Surrogate-model predictions

ML-estimated r²SCAN+rVV10 predicts that cubic TiC (100) with a hexagonal LaGa2 (0001) overlayer has a work of separation (WoS) of 2.19 J/m2.